## Li2RuZnO6 (lithium ruthenium zinc oxide) in R-3, (0001) surface
ML-DFT (r2SCAN) results
surface energy: 0.6 J/m2